# Learned estimates of DFT results for possibly hypothetical materials (not calculations)

* Bi<sub>4</sub>Mg<sub>2</sub>Sr<sub>3</sub>Li<sub>2</sub> in #164: ML-r2SCAN+rVV10 shifted to the HSE06 gap index of refraction along c at a wavelength of 589 nm 4.14
* Mo<sub>4</sub>AuLi<sub>2</sub>Rb<sub>3</sub>O<sub>16</sub> in #122: ML-r2SCAN shifted to the HSE06 gap index of refraction along c at a wavelength of 589 nm 1.81
* InGaVF6 in P312: ML-r2SCAN+U shifted to the HSE06 gap index of refraction along c at a wavelength of 589 nm 1.61
* Cu<sub>2</sub>RbKBr<sub>4</sub> in #23: ML-r2SCAN shifted to the HSE06 gap + SOC index of refraction along c at a wavelength of 589 nm 1.79
* Ag<sub>3</sub>In<sub>2</sub>AlF<sub>12</sub> in #58: ML-r2SCAN shifted to the HSE06 gap index of refraction along c at a wavelength of 589 nm 1.54
* lead tellurate in #62: ML-r2SCAN shifted to the HSE06 gap index of refraction along c at a wavelength of 589 nm 2.18
* CsCr2SbO8 in Pnma: ML-r2SCAN shifted to the HSE06 gap index of refraction along c at a wavelength of 589 nm 2.13
* Ag<sub>3</sub>LaSe<sub>3</sub> in #148: ML-r2SCAN shifted to the HSE06 gap index of refraction along c at a wavelength of 589 nm 3.24